HfPoO4 in P-1, (023) surface, from the bulk band edges
functional: ML-HSE06 hybrid DFT
ionization energy: 6.87 eV

AgMg2AlAs4(101) in I-42m, from the bulk band edges
functional: ML-r2SCAN meta-GGA
ionization energy: 4.86 eV

Cd2TeSe in I-42d, (102) surface, from the bulk band edges
functional: ML-HSE06 hybrid DFT
ionization energy: 5.98 eV

NaBaBO3(100) in P2_1/c, from the bulk band edges
functional: ML-r2SCAN meta-GGA
ionization energy: 5.08 eV

SrCdGa4O8(01-11) in P3, from the bulk band edges
functional: ML-HSE06 hybrid DFT
ionization energy: 7.92 eV

La2NbO5 in P42/m, (112) surface, from the bulk band edges
functional: ML-r2SCAN meta-GGA
ionization energy: 4.49 eV

Tb2TiO5(012) in Pnma, from the bulk band edges
functional: ML-r²SCAN+U
remark: 4f levels left out
ionization energy: 6.58 eV

AgNbO3(001) in P2_1/c, from the bulk band edges
functional: ML-r2SCAN meta-GGA
ionization energy: 6.57 eV

Cs2AgInF6 in Fm-3m, (110) surface, from the bulk band edges
functional: ML-r2SCAN meta-GGA
ionization energy: 6.39 eV

Ba5P4(001) in Cmce, from the bulk band edges
functional: ML-HSE06 hybrid DFT
ionization energy: 2.04 eV

CsEuBr3(111) in Pnma, from the bulk band edges
functional: ML-HSE06 hybrid DFT
ionization energy: 4.67 eV

InIrO3(010) in Pnma, from the bulk band edges
functional: ML-r2SCAN meta-GGA
ionization energy: 5.16 eV

Ag2MgGeTe4(102) in I-4, from the bulk band edges
functional: ML-r2SCAN meta-GGA
ionization energy: 5.43 eV

Zn3(AsO4)2 in P21/c, (010) surface, from the bulk band edges
functional: ML-r2SCAN meta-GGA
ionization energy: 7.71 eV

Li8USe6 in R-3, (01-12) surface, from the bulk band edges
functional: ML-r2SCAN meta-GGA
ionization energy: 4.51 eV

Ba2CrN3(001) in P-1, from the bulk band edges
functional: ML-r2SCAN meta-GGA
ionization energy: 2.46 eV